Estimates from a network trained on simulations for possibly hypothetical materials (not calculations)

amorphous SiO2/HfO2 with an oxide layer of 50% Ga and 50% Ho was studied in ML-DFT-r2SCAN (remark: a learned potential made the glass; this method failed a lab check; the HfO2 is largely crystalline), where its threshold shift equals -0.146 V.